A fitted model's guesses for possibly hypothetical materials (not calculations).

Sc$_{4}$TeAsSe$_{2}$ (space group No. 10) was studied in ML-r²SCAN, where its transverse elastic wave velocity v$_{t}$ equals 3.09 km/s.
Mo$_{2}$OS$_{3}$ (space group No. 187) (absolute temperature 300 K) was studied in ML-r2SCAN+rVV10, where its v$_{median}$ of heat-carrying phonons equals 3.88 km/s.
Within ML-r²SCAN, Zr$_{6}$Ti$_{5}$Al$_{9}$RuW (space group No. 111) is found to have a reflectance at 650 nm of 56.6 %.
Within ML-r2SCAN+rVV10 shifted to the HSE06 gap, Cs$_{4}$KH$_{28}$N$_{11}$ (space group No. 120) is found to have a birefringence (λ = 589 nm) of 0.0158.
Within ML-r2SCAN+SOC, NaTl2Sc3F12 (space group R-3m) is found to have a valence-band spin-splitting coefficient α of 0.0000 eV Å.
Within ML-r2SCAN+rVV10 and r2SCAN, Mn2TeSe (space group P-6m2) is found to have a hydrostatic piezoelectric strain coefficient (magnitude) of 0.43 pC/N.
Within ML-HSE06, Zr$_{3}$TiGe$_{5}$RuO$_{15}$ (space group No. 2) is found to have a birefringence Δn of 0.169.
Within ML-r²SCAN, PuUO$_{2}$ (space group No. 166) is found to have an abs((N_↑ − N_↓)/(N_↑ + N_↓)) at E$_{F}$ of 5.8 %.
BiCoF$_{5}$ (space group No. 15) was studied in ML-r2SCAN+U shifted to the HSE06 gap, where its birefringence (λ = 589 nm) equals 0.037.
Within ML-r2SCAN+rVV10, Mg$_{12}$SbAsP$_{4}$N$_{2}$ (space group No. 2) is found to have a C33 of 122 GPa.
Ta$_{6}$VPdO$_{12}$ (space group No. 143) was studied in ML-r²SCAN, where its transverse elastic wave velocity v$_{t}$ equals 2.84 km/s.
Within ML-r²SCAN, Ag$_{3}$Sn (space group No. 187) is found to have a resistivity scaling figure of merit ρλ for the best axis of 10.1 ×10⁻¹⁶ Ω m².
Nb$_{3}$VIr$_{12}$ (space group No. 123) was studied in ML-r²SCAN, where its Fermi-level density of states g(E$_{F}$) in the presence of SOC equals 0.404 per eV per atom.
Within ML-r²SCAN, SrSc$_{3}$TiAlAu$_{8}$ (space group No. 8) is found to have a lightness (L*) of 77.3.
Within ML-r2SCAN+U, BaSr2Mn2Si4O14 (space group C2) is found to have a spin-wave bandwidth of 15.8 meV.
Within ML-r²SCAN, Ag$_{2}$Ge$_{5}$Sb$_{2}$Te$_{8}$ (space group No. 83) is found to have a cell volume per atom of 28.8 Å3/atom.